Surrogate-model predictions

## cubic ZrN(100)/cubic Ca(100) junction
ML-r2SCAN+rVV10 results
work of separation: 0.88 J m⁻²

## rhombohedral NiS(02-21)/cubic YB6(110) junction
ML-r2SCAN+rVV10 results
work of separation: 1.92 J m⁻²

## AgMg(110) on B-ended ScB2(11−21) (aluminium diboride structure)
ML-r2SCAN+rVV10 results
remark: this method has passed no lab check, and failed one on pairs that react
work of separation: 2.45 J m⁻²

## Pbca HfO2(001) on I4/mmm Ca2ZnN2(001)
ML-r2SCAN+rVV10 results
work of separation: 1.59 J m⁻²

## Ir(111)/Y-terminated aluminium diboride-type YB2(11−21) stack
ML-r2SCAN+rVV10 results
remark: this method has passed no lab check, and failed one on pairs that react
work of separation: 3.48 J m⁻²

## cubic CoAl(100)/cubic HfW2(111) junction
ML-r2SCAN+rVV10 results
work of separation: 5.92 J m⁻²

## TaN(10-10) [P-6m2]/D8m V5Si3(100) junction
ML-r2SCAN+rVV10 results
work of separation: 3.8 J m⁻²

## cubic TbHg(110)/hexagonal Na3Sb(0001) junction
ML-r2SCAN+rVV10 results
remark: this method failed a lab check: work of separation
work of separation: 0.87 J m⁻²

## perovskite Ti3AlN(111)/cubic ZnSe(110) junction
ML-r2SCAN+rVV10 results
remark: this method failed a lab check: work of separation
work of separation: 1.96 J m⁻²

## bcc Cr(100)/hexagonal BN(0001) junction
ML-r2SCAN+rVV10 results
remark: this method failed a lab check: work of separation
work of separation: 0.38 J m⁻²

## Fm-3m DyH2(111) on P63/mmc Re(0001)
ML-r2SCAN+rVV10 results
work of separation: 2.92 J m⁻²

## rhombohedral KNdS2(0001)/cubic Mg2Sn(111) junction
ML-r2SCAN+rVV10 results
work of separation: 0.37 J m⁻²

## bcc Na(100)/tetragonal FePt(001) junction
ML-r2SCAN+rVV10 results
work of separation: 1.82 J m⁻²

## tetragonal CoGa3(100)/cubic HoTe(100) junction
ML-r2SCAN+rVV10 results
work of separation: 1.73 J m⁻²

## rosiaite-type PbSb2O6(10-11)/tetragonal CuGaTe2(110) junction
ML-r2SCAN+rVV10 results
work of separation: 0.42 J m⁻²

## cubic ZrRh3(110)/cubic PrN(100) junction
ML-r2SCAN+rVV10 results
remark: this method failed a lab check: work of separation
work of separation: 2.68 J m⁻²

## cubic ErNiSb(110)/tetragonal SnO2(110) junction
ML-r2SCAN+rVV10 results
work of separation: 1.83 J m⁻²

## hexagonal CuS(0001)/cubic K2PtCl6(111) junction
ML-r2SCAN+rVV10 results
remark: this method failed a lab check: work of separation
work of separation: 0.56 J m⁻²

## tetragonal AlGaAs2(112) [zincblende (110)]/perovskite CaSnO3(001) junction
ML-r2SCAN+rVV10 results
work of separation: 1.62 J m⁻²

## Pm-3m KMgF3(100) on P21/c As2S3(010)
ML-r2SCAN+rVV10 results
work of separation: 0.24 J m⁻²

## hexagonal MoN(10-10)/L12 ScRh3(100) junction
ML-r2SCAN+rVV10 results
work of separation: 4.63 J m⁻²

## Fm-3m Cu(100) on C2/c LuNbO4(110)
ML-r2SCAN+rVV10 results
remark: this method failed a lab check: work of separation
work of separation: 1.01 J m⁻²

## M-LiTa3O8(110)/orthorhombic ThS2(011) junction
ML-r2SCAN+rVV10 results
work of separation: 0.92 J m⁻²

## CrB-type TaB(001)/trigonal La2O3(01-11) junction
ML-r2SCAN+rVV10 results
remark: this method failed a lab check: work of separation
work of separation: 1.94 J m⁻²